# Output of a DFT surrogate for real and hypothetical materials (not calculations)

With ML-r2SCAN+rVV10, we obtain for bilayer TaGe2 (remark: this method failed a lab check) a work of separation of 0.40 J/m^2.
Calculations on bilayer VSe2I2 with ML-r2SCAN+rVV10 (remark: this method failed a lab check) yield a work of separation of 0.23 J/m^2.
Calculations on BL VIrTe$_{4}$ with ML-r2SCAN+rVV10 (remark: this method failed a lab check) yield a work of separation of 0.41 J/m^2.
With ML-r2SCAN+rVV10, we obtain for BL HgPSe$_{3}$ (remark: this method failed a lab check) a work of separation of 0.27 J/m^2.